Properties predicted by machine learning for possibly hypothetical materials (not simulated directly)

At the ML-HSE level, monoclinic B1 F1 O55 Y16 Zr15 in Pm shows an estimated bandgap energy of 5.52 eV. At the ML-HSE level, monoclinic Cr3 Nb7 O19 in Pm shows an estimated bandgap energy of 0.51 eV. At the ML-HSE level, monoclinic As2 Ce1 N6 Ti1 in C2/c shows an estimated bandgap energy of 1.97 eV. According to ML-HSE, rhombohedral Ag3 Ca4 Ge1 in R-3m has an estimated bandgap energy of 0.00 eV. At the ML-HSE level, monoclinic K2Cu(SO4)2·6H2O in P21/c shows an estimated bandgap energy of 4.62 eV. According to an ML model of an optimally tuned hybrid with spin-orbit coupling, orthorhombic Al3 As1 Cl24 Sb2 in Cmcm has an estimated bandgap energy of 4.44 eV. At the ML-HSE level, cubic As1 Au1 Ca1 Sr1 in F-43m shows an estimated bandgap energy of 0.62 eV. According to ML-HSE, monoclinic B6 Dy4 O15 in C2/c (remark: 4f levels left out) has an estimated bandgap energy of 7.23 eV. According to ML-HSE, RuInGa2 in P21/c has an estimated bandgap energy of 0.76 eV. At the ML-HSE level, orthorhombic Al1 Cs2 Rb1 Sb2 in Ibam shows an estimated bandgap energy of 1.42 eV. At the ML-HSE level, triclinic O2 Sb2 Sr5 in P1 shows an estimated bandgap energy of 1.85 eV. At the ML-HSE level, hexagonal Cu1 Nd3 S7 Si1 in P63 (remark: 4f levels left out) shows an estimated bandgap energy of 2.62 eV. At the ML-HSE level, cubic B1 Cl6 Li1 Rb2 in Fm-3m shows an estimated bandgap energy of 4.86 eV. At the ML-HSE level, FeEu2SiO4 in C2/c shows an estimated bandgap energy of 1.30 eV. According to ML-HSE, (H3O)2MoO4·6H2O in Cc has an estimated bandgap energy of 5.75 eV. According to ML-HSE, monoclinic At5 Br15 Rb8 Tl12 in C2/m has an estimated bandgap energy of 3.02 eV. According to ML-HSE, HgBe4SSe3 in R3m has an estimated bandgap energy of 1.35 eV. According to ML-HSE, monoclinic Cs2 Hg1 Si1 Te4 in C2 has an estimated bandgap energy of 1.99 eV. According to ML-HSE, rhombohedral Ac1 Li2 O6 Pu1 in R-3 has an estimated bandgap energy of 3.29 eV. According to ML-HSE, tetragonal Ba1 Co2 P2 in I4/mmm has an estimated bandgap energy of 0.00 eV. At the ML-HSE level, monoclinic Ca1 Se24 Sn20 Sr3 in Cc shows an estimated bandgap energy of 1.04 eV. At the ML-HSE level, monoclinic Ag1 Ga1 Se4 Zn2 in Pm shows an estimated bandgap energy of 0.51 eV. According to ML-HSE, rhombohedral In1 Ir2 S6 in R-3 has an estimated bandgap energy of 0.00 eV. At the ML-HSE level, monoclinic Al2 Br8 Sn1 in C2/m shows an estimated bandgap energy of 3.95 eV. According to ML-HSE06 with spin-orbit coupling, monoclinic In3 Mo21 S8 Se21 Sn3 Tl4 in Cm has an estimated bandgap energy of 0.15 eV. At the ML-HSE level, Y6ScZn2 in C2/m shows an estimated bandgap energy of 0.00 eV. According to ML-HSE, Ca2O(SiN2) in P-4m2 has an estimated bandgap energy of 3.59 eV. At the ML-HSE level, monoclinic Cl28 In1 K11 Zn8 in C2/m shows an estimated bandgap energy of 4.47 eV. At the ML-HSE level, CdV2O6 in Pnma shows an estimated bandgap energy of 3.87 eV. According to ML-DD-r2SCANH with spin-orbit coupling, Ag2CaGeS4 in I-42m has an estimated bandgap energy of 2.41 eV. At the ML-HSE level, tetragonal Ge1 In2 S4 in I422 shows an estimated bandgap energy of 1.35 eV. According to ML-HSE, orthorhombic Cu1 Dy1 Ho1 S3 in Pnma (remark: 4f levels left out) has an estimated bandgap energy of 0.09 eV.